# Machine-learning estimates for materials that may not exist (not first-principles results)

(100) IrNi7Fe4 surface (space group P-1) by ML-DFT (r2SCAN) => WF 4.78 eV
(010) RuRhBiO6 surface (space group Pmn21) by ML-r2SCAN+rVV10 => WF 6.05 eV
(110) Ir3Mo surface (space group Pm-3m) by ML-DFT (r2SCAN) => WF 4.71 eV
KAgSn (space group Pnma), (001) surface by ML-r2SCAN+rVV10 => WF 2.57 eV